Crystal & Symmetry & System & Functional & Remark & Result \\
\hline
LiC$_2$O$_2$ & C2/m & Br dopant on an O site (Br$_\text{O}$) & ML-HSE & further charges may be stable & E(+/0) - E$_{VBM}$ 1.82 eV \\
Cmcm HfGe2(021) on F-43m CdTe(110) & - & - & ML-r2SCAN+rVV10 & this method failed a lab check & work of separation per unit area 0.61 J m-2 \\
La$_2$In$_2$Al & P4/mbm & - & ML-r²SCAN & - & E$_{form}$ -0.56 eV per atom \\
Na$_2$GdNiO$_4$ & P2/c & - & ML-r2SCAN+U & - & shear modulus μ 59 GPa \\